## amorphous Si44Zr39B17 oxynitride with 44% N
ML-r²SCAN+rVV10 results
remark: a learned potential made the glass
volumetric mass density: 3.86 g/cm³